These calculated values have been blurred a little, so none is exact.

[approximate HSE06 hybrid DFT] The (+/2+) defect level above the top of the valence band for As on C's site next to S on C's site in C (Fd-3m) (remark: As_C–S_C(+1) has rearranged away from the named sites; the host may rearrange around As_C–S_C(+1)) is 1.23 eV.
In approximate r2SCAN+rVV10, the work of separation without relaxation associated with the Ir(110)/ML α-In<sub>2</sub>Se<sub>3</sub> (tetrahedral In down) junction (remark: the sheet didn't stay whole) is 2.54 J m-2.
Here the conduction band lineup (InAs<sub>0.625</sub>P<sub>0.375</sub> measured from In<sub>0.8125</sub>Al<sub>0.1875</sub>P) for the Al<sub>0.1875</sub>In<sub>0.8125</sub>P/InP<sub>0.375</sub>As<sub>0.625</sub> heterojunction, strained to InP (001) is given by approximate HSE06 + spin-orbit coupling as -0.86 eV.
What does approximate HSE06 hybrid DFT give for the (3−/2−) defect level below the bottom of the conduction band of the Ta–H complex (Ta<sub>Hf</sub>–H<sub>i</sub>) in HfO<sub>2</sub> (Pca2<sub>1</sub>, #29)? about 0.61 eV.
For migration of the Sn<sub>Al</sub>–v<sub>Al</sub> pair in fcc Al (Fm-3m, #225), approximate r2SCAN meta-GGA gives the impurity-vacancy binding energy (positive for attraction) as about 0.3 eV.
The approximate HSE06 + spin-orbit coupling value of the valence band lineup (InAs measured from InAs<sub>0.75</sub>Sb<sub>0.25</sub>) for the InAs/InSb<sub>0.25</sub>As<sub>0.75</sub> heterojunction, strained to GaSb (001) is -0.2 eV.
Property: impurity energy at the interface relative to the Ge interior; system: Te in place of Ge or Si at the interface of Si0.5Ge0.5 on Ge(001) (1.55×10¹⁴ per cm²) (remark: the alloy is an ordered stand-in); approximate r2SCAN meta-GGA value: -0.24 eV.
For the migration energy (E<sub>m</sub>) parallel to [1 0 0] for migration of the Br interstitial in polar orthorhombic HfO<sub>2</sub> (Pca2<sub>1</sub>, #29, singly positive), the approximate r2SCAN meta-GGA value is about 1.04 eV.
Approximate r2SCAN (VASP) puts the grain boundary segregation energy per defect for a Σ27(115) grain boundary in Co with Si for its tight atom at about 0.0 eV.
